Compound  Symmetry  Case  Theory  Percent of lattice heat conduction due to interband phonon tunneling
monoclinic Ba₂In₇Bi₃Se₁₇  P2/m  T/K = 300  ML-r²SCAN  40